Q: What does ML-r2SCAN+rVV10 give for double-layer PbPS₃ (remark: this method failed a lab check)?
A: The work of separation is 0.25 J/m².

Task: estimate the ML-r2SCAN+rVV10 result for double-layer MnP₂S₄ (remark: this method failed a lab check).
Answer: work of separation 0.25 J/m²